Task: estimate the ML-r2SCAN+rVV10 result for amorphous Se68Na18Al14 oxide (remark: a learned potential made the glass).
Answer: volumetric mass density 3.80 g/cm^3

Q: What does ML-r2SCAN+rVV10 give for amorphous As50S35Se15 (remark: a learned potential made the glass)?
A: The volumetric mass density is 3.70 g/cm^3.

Task: estimate the ML-r2SCAN+rVV10 result for a-LaSiHfTiOx (La:Si:Hf:Ti = 62:28:6:4) (remark: a learned potential made the glass).
Answer: volumetric mass density 5.54 g/cm^3

Task: estimate the ML-r2SCAN+rVV10 result for a-TaGeOx (Ta:Ge = 51:49) (remark: a learned potential made the glass).
Answer: volumetric mass density 5.79 g/cm^3

Q: What does ML-r2SCAN+rVV10 give for a-Ge–Sb–Te (28 at.% Ge, 25 at.% Sb and 47 at.% Te) (remark: a learned potential made the glass)?
A: The volumetric mass density is 5.72 g/cm^3.

Q: What does ML-r2SCAN+rVV10 give for a-Hf-La-O-N (cation ratio Hf:La = 91:9, N/(N+O) = 0.43) (remark: a learned potential made the glass)?
A: The volumetric mass density is 9.64 g/cm^3.

Task: estimate the ML-r2SCAN+rVV10 result for amorphous tellurium tin zirconium oxide (Te₀.₅₂Sn₀.₂₇Zr₀.₂₁O₂) (remark: a learned potential made the glass).
Answer: volumetric mass density 5.57 g/cm^3

Task: estimate the ML-r2SCAN+rVV10 result for amorphous Hf34Al32Y29Sc5 oxide (remark: a learned potential made the glass).
Answer: volumetric mass density 6.24 g/cm^3

Task: estimate the ML-DFT (r2SCAN) result for Co–Ge–B amorphous alloy (83 at.% Co, 3 at.% Ge and 14 at.% B) (remark: a learned potential made the glass).
Answer: volumetric mass density 8.54 g/cm^3

Q: What does ML-r2SCAN+rVV10 give for amorphous Ga28Zr28S44 (remark: a learned potential made the glass)?
A: The volumetric mass density is 4.80 g/cm^3.

Task: estimate the ML-r2SCAN+rVV10 result for amorphous Au81Ta16Pb3 oxide (remark: a learned potential made the glass).
Answer: volumetric mass density 8.71 g/cm^3

Q: What does ML-r2SCAN+rVV10 give for a-La-Al-O-N (cation ratio La:Al = 57:43, N/(N+O) = 0.4) (remark: a learned potential made the glass)?
A: The volumetric mass density is 5.27 g/cm^3.

Q: What does ML-r2SCAN+rVV10 give for a-Ge–Sb–S (56 at.% Ge, 26 at.% Sb and 18 at.% S) (remark: a learned potential made the glass)?
A: The volumetric mass density is 5.06 g/cm^3.

Q: What does ML-r2SCAN+rVV10 give for a-SnInGeSiOx (Sn:In:Ge:Si = 39:25:23:13) (remark: a learned potential made the glass)?
A: The volumetric mass density is 5.61 g/cm^3.

Q: What does ML-r2SCAN+rVV10 give for amorphous B62In31Ta7 oxide (remark: a learned potential made the glass)?
A: The volumetric mass density is 4.41 g/cm^3.

Task: estimate the ML-r2SCAN+rVV10 result for a-Nb–Ge–Te (5 at.% Nb, 51 at.% Ge and 44 at.% Te) (remark: a learned potential made the glass).
Answer: volumetric mass density 5.50 g/cm^3

Task: estimate the ML-r2SCAN+rVV10 result for a-La-Si-Hf-O-N (cation ratio La:Si:Hf = 73:17:10, N/(N+O) = 0.22) (remark: a learned potential made the glass).
Answer: volumetric mass density 6.17 g/cm^3

Task: estimate the ML-r2SCAN+rVV10 result for a-Zn-Ca-B-O-N (cation ratio Zn:Ca:B = 57:32:11, N/(N+O) = 0.32) (remark: a learned potential made the glass).
Answer: volumetric mass density 4.19 g/cm^3

Q: What does ML-r2SCAN+rVV10 give for amorphous Zn45Sn37Si11Ga7 oxide (remark: a learned potential made the glass)?
A: The volumetric mass density is 5.67 g/cm^3.

Q: What does ML-r2SCAN+rVV10 give for amorphous La80Sn10Te8Nb2 oxide (remark: a learned potential made the glass)?
A: The volumetric mass density is 6.16 g/cm^3.

Task: estimate the ML-r2SCAN+rVV10 result for a-TeWZrOx (Te:W:Zr = 58:27:15) (remark: a learned potential made the glass).
Answer: volumetric mass density 5.73 g/cm^3

Q: What does ML-r2SCAN+rVV10 give for amorphous Si44S56 (remark: a learned potential made the glass)?
A: The volumetric mass density is 2.05 g/cm^3.

Task: estimate the ML-r2SCAN+rVV10 result for amorphous Mg55Ge20Al13W12 oxide (remark: a learned potential made the glass).
Answer: volumetric mass density 4.24 g/cm^3

Task: estimate the ML-r2SCAN+rVV10 result for a-AlBiTiOx (Al:Bi:Ti = 44:33:23) (remark: a learned potential made the glass).
Answer: volumetric mass density 5.66 g/cm^3